These calculated values have been blurred a little, so none is exact.

Our approximate r2SCAN estimate of the binding energy (positive if they attract) (Ca_Ga(0) + Fe_Ga(0) → Ca_Ga–Fe_Ga(0)) for Ca on Ga's site next to Fe on Ga's site in wurtzite GaN (P63mc) is about 0.56 eV.
Checked the approximate r2SCAN binding energy (positive if they attract) (Al_Zr(-1) + Sr_Zr(-2) → Al_Zr–Sr_Zr(-3)) for Al on Zr's site next to Sr on Zr's site in monoclinic ZrO2 (P21/c) and got 0.47 eV.
In approximate HSE06, the binding energy (positive if they attract) (Ga_Al(0) + Mg_Al(0) → Ga_Al–Mg_Al(0)) associated with Ga on Al's site next to Mg on Al's site in wurtzite AlN (P63mc) is about 0.19 eV.
Note on V_Ge-Hf_Ge in quartz-type germanium dioxide (remark: v_Ge can rearrange into a lower defect): binding energy (positive if they attract) (Hf_Ge(0) + v_Ge(-1) → Hf_Ge–v_Ge(-1)) with approximate PBE0 is 3.17 eV.
Method: approximate HSE06; property: binding energy (positive if they attract) (F_O(-1) + Si_Ge(0) → F_O–Si_Ge(-1)); structure: Si_Ge-F_O in α-quartz germanium dioxide (remark: F_O–Si_Ge(-1) has rearranged away from the named sites); value: about -0.50 eV.
What does approximate HSE06 give for the binding energy (positive if they attract) (C_O(-2) + v_O(+2) → C_O–v_O(0)) of V_O-C_O in monoclinic zirconia? about 1.61 eV.
For the binding energy (positive if they attract) (Fermi level at mid-gap) of F_O-F_O in rutile germanium dioxide, approximate HSE06 yields -0.11 eV.
At the approximate HSE06 level, the binding energy (positive if they attract) (Au_Si(-1) + Li_i(+1) + e⁻ → Au_Si–Li_i(-1)) for Li_i-Au_Si in diamond cubic silicon (Fd-3m) is 1.35 eV.
